# Values estimated by a neural network for known or invented materials

We ran ML-DFT (r2SCAN) on Al2 Ge2 O1 Ru1 V1 (Pc, monoclinic) and found that its predicted energy band gap is 0.0 eV.